P63/mmc V2GaC(0001) on Imma Zn2SnO4(011) [spinel (111)], fit 2 by ML-r2SCAN+rVV10 with HSE06 band edges (remark: this method failed a lab check) → Schottky barrier Φn -0.18 eV
orthorhombic TcP3 (100) grown on orthorhombic Ag2BaSnSe4 (010) by ML-r2SCAN+rVV10 with HSE06 band edges → Ev(TcP3) - Ev(Ag2BaSnSe4) -0.59 eV
ZrOs deposited on InAlAs2 (001) by ML-DFT-r2SCAN → interfacial energy σ 0.55 J m⁻²
PdSe in bilayer form by ML-r2SCAN+rVV10 (remark: this method failed a lab check) → reversible work of separation per unit interface area 0.573 J m⁻²
Te in Al at 550 K by ML-DFT-r2SCAN → Gibbs energy of GB segregation -1.09 eV
β-Al0.25In0.5Ga1.25O3/β-Al0.75In0.25GaO3 heterojunction grown on β-Al1.25In0.25Ga0.5O3(001) by an ML model of a dielectric-dependent hybrid + SOC (remark: this method failed a lab check) → Ec(β-Al0.75In0.25GaO3) - Ec(β-Al0.25In0.5Ga1.25O3) 0.68 eV
Cu4Rh2Pd3 (P-3m1) by ML-DFT-r2SCAN → enthalpy of formation 0.00 eV/atom
Be2AlSbTe2 (Pmmm), N incorporated on the Sb sublattice by ML-r2SCAN+rVV10 with HSE06 band edges (remark: further charges may be stable) → (0/-) charge transition level above the VBM 1.12 eV
Si21.1Ta14.1O39.5N25.3 glass by ML-DFT-r2SCAN (remark: a learned potential made the glass) → formation energy per atom (ΔEf) -2.09 eV/atom
C14H26CoO20S2 (P-1) by ML-r2SCAN+U (remark: without LO-TO splitting) → highest-frequency Γ mode without LO–TO splitting 3509 cm^-1
Mg2Au2Bi (Pc) by ML-DFT-r2SCAN → shear modulus μ 19.1 GPa
amorphous Ge0.6Al0.4O1.8 on germanium by ML-r2SCAN with hybrid band edges (remark: a learned potential made the glass; this method failed a lab check) → electron tunneling barrier 1.77 eV
Fm-3m CoSi2(111) on P4/nmm BaZrN2(001) by ML-r2SCAN+rVV10 with HSE06 band edges (remark: this method failed a lab check) → Schottky barrier Φn 1.52 eV
hexagonal perovskite rubidium nickel trichloride by ML-r2SCAN+U (remark: without LO-TO splitting) → highest-frequency Γ mode without LO–TO splitting 293 cm^-1
CrTa2O5N (Cm) by ML-r2SCAN+U → compression modulus 217 GPa
In2GaP3 (I212121), (001) surface by ML-DFT-r2SCAN → IP 5.31 eV